Within ML-DFT-HSE06, interstitial Cd in CsCd(NO2)3 in R3 (remark: further charges may be stable) is found to have a transition level above valence band (+1/0) of 2.70 eV.
Within ML-r2SCAN with HSE06 band edges, N on O's site in Cs2WO2(P2O7) in Pmmn (remark: further charges may be stable) is found to have a transition level above valence band (+1/0) of 0.88 eV.